NaNiHW$_2$SO$_{11}$ (space group No. 15) by ML-r2SCAN+U → κ$_L$,min 0.99 W/(m·K)
Mo$_3$Ge$_2$Si$_4$ (space group No. 12) by ML-r²SCAN (remark: probably metallic, and in good metals electrons carry most of the heat) → κ$_L$,min 1.64 W/(m·K)
La4RuSb (space group P21/m) by ML-r²SCAN (remark: probably metallic, and in good metals electrons carry most of the heat) → κ$_L$,min 0.354 W/(m·K)
calcium sodium sulfide CaNa$_2$S$_2$ (space group No. 164) by ML-r²SCAN → κ$_L$,min 0.89 W/(m·K)
strontium gallium aluminum silicide SrGaAl$_2$Si (space group No. 44) by ML-r²SCAN (remark: probably metallic, and in good metals electrons carry most of the heat) → κ$_L$,min 0.802 W/(m·K)
Ba$_2$Sr$_4$AgAs$_2$Rh$_3$ (space group No. 215) by ML-r2SCAN+rVV10 (remark: probably metallic, and in good metals electrons carry most of the heat) → κ$_L$,min 0.438 W/(m·K)
Ba$_9$CaLaSc$_4$ intermetallic (space group No. 164) by ML-r²SCAN (remark: probably metallic, and in good metals electrons carry most of the heat) → κ$_L$,min 0.231 W/(m·K)
manganese vanadium cobalt boride MnV$_3$Co$_2$B$_{12}$ (space group No. 35) by ML-r²SCAN (remark: probably metallic, and in good metals electrons carry most of the heat) → κ$_L$,min 3.10 W/(m·K)
LuTa intermetallic (space group No. 221) by ML-r²SCAN (remark: probably metallic, and in good metals electrons carry most of the heat) → κ$_L$,min 0.478 W/(m·K)
CaMnO(SeO3) (space group P21/c) by ML-r2SCAN+U → κ$_L$,min 0.90 W/(m·K)
calcium lanthanum selenide CaLa$_3$Se$_4$ (space group No. 221) by ML-r2SCAN+rVV10 (remark: probably metallic, and in good metals electrons carry most of the heat) → κ$_L$,min 0.581 W/(m·K)
strontium tantalum tungsten oxide SrTaWO$_6$ (space group No. 102) by ML-r2SCAN+U → κ$_L$,min 1.20 W/(m·K)
WMn$_2$CaSr$_4$O$_{12}$ (space group No. 160) by ML-r2SCAN+U → κ$_L$,min 1.28 W/(m·K)
rubidium yttrium rhenium nitride Rb$_2$YReN$_4$ (space group No. 7) by ML-r²SCAN → κ$_L$,min 0.563 W/(m·K)
Mn$_2$H$_5$KN$_3$O$_4$AsS (space group No. 2) by ML-r2SCAN+rVV10 → κ$_L$,min 0.91 W/(m·K)
MgWAg2 (space group P4/nmm) by ML-r²SCAN (remark: probably metallic, and in good metals electrons carry most of the heat) → κ$_L$,min 0.707 W/(m·K)
Ag$_2$ZnGa$_6$ intermetallic (space group No. 12) by ML-r²SCAN (remark: probably metallic, and in good metals electrons carry most of the heat) → κ$_L$,min 0.566 W/(m·K)
Sc$_4$Cu$_2$AuMn intermetallic (space group No. 166) by ML-r²SCAN (remark: probably metallic, and in good metals electrons carry most of the heat) → κ$_L$,min 0.790 W/(m·K)
Cu$_3$CaAs$_4$O$_{16}$ (space group No. 6) by ML-r2SCAN+U → κ$_L$,min 1.02 W/(m·K)
Sr4LiLa5Mn4C21 (space group P1) by ML-r²SCAN (remark: probably metallic, and in good metals electrons carry most of the heat) → κ$_L$,min 1.06 W/(m·K)
Heusler InAg$_2$Gd by ML-r²SCAN (remark: probably metallic, and in good metals electrons carry most of the heat) → κ$_L$,min 0.494 W/(m·K)
monoclinic K2Pd2USe4 (space group C2/m) by ML-r2SCAN+rVV10 (remark: probably metallic, and in good metals electrons carry most of the heat) → κ$_L$,min 0.403 W/(m·K)
PbZnO$_6$H$_6$ (space group No. 148) by ML-r2SCAN+rVV10 → κ$_L$,min 1.17 W/(m·K)
Cu$_3$Cd intermetallic (space group No. 8) by ML-r²SCAN (remark: probably metallic, and in good metals electrons carry most of the heat) → κ$_L$,min 0.779 W/(m·K)
Ca$_4$Pd$_2$Cu intermetallic (space group No. 166) by ML-r²SCAN (remark: probably metallic, and in good metals electrons carry most of the heat) → κ$_L$,min 0.526 W/(m·K)
DyZr$_2$ intermetallic (space group No. 194) by ML-r²SCAN (remark: probably metallic, and in good metals electrons carry most of the heat) → κ$_L$,min 0.529 W/(m·K)
Zr12Cu8Ni2Rh3 (space group C2/m) by ML-r²SCAN (remark: probably metallic, and in good metals electrons carry most of the heat) → κ$_L$,min 0.808 W/(m·K)
Mg$_2$Pd$_9$Ag intermetallic (space group No. 123) by ML-r²SCAN (remark: probably metallic, and in good metals electrons carry most of the heat) → κ$_L$,min 0.780 W/(m·K)
OMnSb (space group P4/nmm) by ML-r²SCAN (remark: probably metallic, and in good metals electrons carry most of the heat) → κ$_L$,min 0.659 W/(m·K)
rubidium manganese arsenide RbMnAs (space group No. 129) by ML-r2SCAN+rVV10 → κ$_L$,min 0.471 W/(m·K)
OCo$_2$Ge$_2$ (space group No. 139) by ML-r²SCAN (remark: probably metallic, and in good metals electrons carry most of the heat) → κ$_L$,min 0.93 W/(m·K)
Pt$_6$Sr$_2$GeAs (space group No. 12) by ML-r²SCAN (remark: probably metallic, and in good metals electrons carry most of the heat) → κ$_L$,min 0.533 W/(m·K)